Estimates, from a fitted model

Table. ML-estimated bulk modulus B [GPa].
Ba2Pd(PSe4)2: 25.6
Ga3Co2Gd3O12: 179
La2Rb8Cl4O5: 27.1
Ti2Mg5CO11: 131
KEuCo4As4 [P4/mmm]: 47.4
CuAu2(SeO4)4: 23.6
K6Ir3N5: 36.6
TbEu2Si2HO9: 132
PbIrBrO2: 68
ErYbS3: 77
Ba0.9Hg0.1Te: 32.8
VB12: 228
Bi2Hg3NiCs6Se10: 20.0
CoSr2Te4O10F2: 46.8
SnCl1.8I0.2: 24.0
ScZr: 70
NiCu2Ca2Se2O2: 69
Ni3Zr2Sb2: 133
Ir0.3Pt0.7: 301
Ba0.75Pb0.25Se: 40.5
Cs4Ge2Cl3F27: 12.8
MoNaRbH4O6: 23.4
ReCoCa2S6: 69
Nb4.36Ni8.64: 202
hexagonal B2Ho0.15Yb0.85 [P6/mmm, #191]: 171
SbS2: 29.3
Sn2Mn4SiO10: 141
Os2Co2O7: 211
Nd2Te2O7: 84
orthorhombic Tl6Sr [Fddd, #70]: 32.8
AlN5O14: 16.2
tetragonal CrTlTe2 [I4/mcm, #140]: 34.1